ML-RPBE predicts that a (10-11)-oriented surface of Sc2ZnNi6Sb2 [R-3m, #166] has a carbon adsorption energy calculated with the RPBE functional of 2.12 eV. ML-RPBE gives a (011)-oriented surface of Si3AsS2 [Immm, #71] a CO adsorption energy using the revised PBE functional of Hammer, Hansen and Nørskov of -0.30 eV. ML-RPBE gives the (112) surface of Sr2Cu3Ge2P3Au3 [I4/mmm] an OH adsorption energy using the revised PBE functional of Hammer, Hansen and Nørskov of -0.44 eV. ML-RPBE predicts that a (0001)-oriented surface of Mg4SnB2 [R3m, #160] has a nitrogen adsorption energy calculated with the RPBE functional of -0.31 eV. ML-r²SCAN predicts that a (0001)-oriented surface of manganese monoboride (MnB) [R-3m, #166] has a sulfur adsorption energy calculated with the r²SCAN functional of -2.28 eV. ML-RPBE predicts that a (122)-oriented surface of Ca4Ga3Ge [Pmm2, #25] has a hydrogen adsorption energy calculated with the RPBE functional of -0.43 eV. an ML model of the study of adsorption in HSE06 (starting from r²SCAN's structures) predicts that a (110)-oriented surface of YZn2Ni3P2Au2 [F-43m, #216] has an E_ads of OH (HSE06) of -0.94 eV. ML-RPBE predicts that a (100)-oriented surface of RuTaO4 [I41md, #109] has an oxygen adsorption energy calculated with the RPBE functional of 1.09 eV. an ML model of the study of adsorption in HSE06 (starting from r²SCAN's structures) predicts that a (10-10)-oriented surface of Y3Ni2Hg3 [P-62m, #189] has an E_ads of CO (HSE06) of -1.90 eV. an ML model of the study of adsorption in HSE06+D4 (starting from r²SCAN's structures) predicts that a (100)-oriented surface of KLi12 [F-43m, #216] has an energy of adsorption of CO from the D4-corrected HSE06 hybrid functional of -1.42 eV. ML-RPBE predicts that the (0001) surface of Fe2Ir3 [R-3m] has a hydrogen adsorption energy calculated with the RPBE functional of -0.21 eV. ML-r²SCAN predicts that a (110)-oriented surface of Ni2ScSi [P4/mmm, #123] has a hydrogen adsorption energy calculated with the r²SCAN functional of -0.93 eV.